Estimated by a model fitted to DFT

{"compound": "BaNb7O9(001) [P4/mmm] on top of TiNiSn(100) [F-43m]", "method": "estimated r2SCAN+rVV10", "remark": "this method failed a lab check: work of separation", "interface separation energy [J/m²]": 1.51}
{"compound": "PtSb(10-10) [P6_3/mmc] on top of TiSe(10-10) [P6_3/mmc]", "method": "estimated r2SCAN+rVV10", "interface separation energy [J/m²]": 0.64}
{"compound": "Pnma YF3(111) on Fm-3m Li2Te(110)", "method": "estimated r2SCAN+rVV10", "interface separation energy [J/m²]": 1.01}
{"compound": "TlSbTe2(0001) [R-3m] on top of La3TaO7(110) [Cmcm]", "method": "estimated r2SCAN+rVV10", "interface separation energy [J/m²]": 0.8}
{"compound": "Nb(110)/Mg-ended KMgF3(001)", "method": "estimated r2SCAN+rVV10", "remark": "this method failed a lab check: a work of adhesion's change between two substrates", "work of interfacial separation per unit area [J/m²]": 0.61}
{"compound": "Nb(110)/ScPO4(100)", "method": "estimated r2SCAN+rVV10", "remark": "this method failed a lab check: a work of adhesion's change between two substrates", "work of interfacial separation per unit area [J/m²]": 1.16}
{"compound": "CdS(0001)B [P6_3mc] on top of CaCd2Sb2(0001) [P-3m1]", "method": "estimated r2SCAN+rVV10", "interface separation energy [J/m²]": 0.73}
{"compound": "TaN(11-20) [P-6m2] on top of ThN(100) [Fm-3m]", "method": "estimated r2SCAN+rVV10", "interface separation energy [J/m²]": 2.46}
{"compound": "Yb(110) [Fm-3m] on top of NbC(100) [Fm-3m]", "method": "estimated r2SCAN+rVV10", "interface separation energy [J/m²]": 1.65}
{"compound": "VTc(110) [Pm-3m] on top of Cu2MgSiSe4(010) [Pmn2_1]", "method": "estimated r2SCAN+rVV10", "remark": "this method failed a lab check: work of separation", "interface separation energy [J/m²]": 1.78}
{"compound": "Pnma NiGe(011) on R-3m SrUO4(01-12)", "method": "estimated r2SCAN+rVV10", "remark": "this method failed a lab check: work of separation", "interface separation energy [J/m²]": 1.17}
{"compound": "WC(11-20) [P-6m2] on top of Ir(110) [Fm-3m]", "method": "estimated r2SCAN+rVV10", "interface separation energy [J/m²]": 5.84}
{"compound": "MnIr(110) [P4/mmm] on top of ScB12(100) [Fm-3m]", "method": "estimated r2SCAN+rVV10", "interface separation energy [J/m²]": 4.69}
{"compound": "Hf3Si2(100) [P4/mbm] on top of LaRu2(110) [Fd-3m]", "method": "estimated r2SCAN+rVV10", "interface separation energy [J/m²]": 4.28}
{"compound": "Cu3Sn(001) [Pmmn] on top of Ni2In3(01-11) [P-3m1]", "method": "estimated r2SCAN+rVV10", "interface separation energy [J/m²]": 1.77}
{"compound": "Tc(0001) [P6_3/mmc] on top of BaAg5(0001) [P6/mmm]", "method": "estimated r2SCAN+rVV10", "interface separation energy [J/m²]": 2.63}
{"compound": "Ni3Si(100) [Pm-3m] on top of CuAl(11-2) [C2/m]", "method": "estimated r2SCAN+rVV10", "interface separation energy [J/m²]": 4.21}
{"compound": "Pm-3m MgAg(100) on Pm-3m PdCu3(100)", "method": "estimated r2SCAN+rVV10", "interface separation energy [J/m²]": 2.74}
{"compound": "HoHg(111) [Pm-3m] on top of Ir(100) [Fm-3m]", "method": "estimated r2SCAN+rVV10", "interface separation energy [J/m²]": 4.44}
{"compound": "Cr2AlC(10-10) [P6_3/mmc] on top of YPt3(110) [Pm-3m]", "method": "estimated r2SCAN+rVV10", "interface separation energy [J/m²]": 3.25}
{"compound": "PtIn2(110) [Fm-3m] on top of FePt(101) [P4/mmm]", "method": "estimated r2SCAN+rVV10", "interface separation energy [J/m²]": 2.69}
{"compound": "F-43m NiMnSb(110) on Fm-3m BaTe(100)", "method": "estimated r2SCAN+rVV10", "remark": "this method failed a lab check: work of separation", "interface separation energy [J/m²]": 0.71}
{"compound": "P63/mmc Cd(10-10) on Pnma CuSbS2(001)", "method": "estimated r2SCAN+rVV10", "remark": "this method failed a lab check: work of separation", "interface separation energy [J/m²]": 0.6}
{"compound": "Pm-3m Ti3AlN(100) on R-3m LiRhO2(10-14)", "method": "estimated r2SCAN+rVV10", "remark": "this method failed a lab check: work of separation", "interface separation energy [J/m²]": 4.18}
{"compound": "W(110) [Im-3m] on top of TaN(10-11) [P-6m2]", "method": "estimated r2SCAN+rVV10", "interface separation energy [J/m²]": 4.74}
{"compound": "NiGe(001) [Pnma] on top of LaNbO4(010) [C2/c]", "method": "estimated r2SCAN+rVV10", "remark": "this method failed a lab check: work of separation", "interface separation energy [J/m²]": 0.64}
{"compound": "NiSi2(111) [Fm-3m] on top of NbAs2(20-1) [C2/m]", "method": "estimated r2SCAN+rVV10", "interface separation energy [J/m²]": 1.81}
{"compound": "Na(110) [Im-3m] on top of PbZrO3(100) [Pbam]", "method": "estimated r2SCAN+rVV10", "remark": "this method failed a lab check: work of separation", "interface separation energy [J/m²]": 0.98}
{"compound": "ThCl4(001) [I4_1/amd] on top of Ba3In2O6(001) [I4/mmm]", "method": "estimated r2SCAN+rVV10", "interface separation energy [J/m²]": 0.77}
{"compound": "Pt(111) [Fm-3m] on top of Pb(110) [Fm-3m]", "method": "estimated r2SCAN+rVV10", "interface separation energy [J/m²]": 2.67}
{"compound": "Ni3Se2(10-11) [R32] on top of Nb(100) [Im-3m]", "method": "estimated r2SCAN+rVV10", "interface separation energy [J/m²]": 3.19}
{"compound": "LuPd(110) [Pm-3m] on top of NiB(110) [Cmcm]", "method": "estimated r2SCAN+rVV10", "interface separation energy [J/m²]": 3.31}